AgS10 in P-1 was studied in ML-r2SCAN+rVV10, where its elastic constant (C66) equals 5.2 GPa. Within ML-r2SCAN+U, PaMnGeF11 in Cm is found to have an elastic constant (C66) of 12.5 GPa.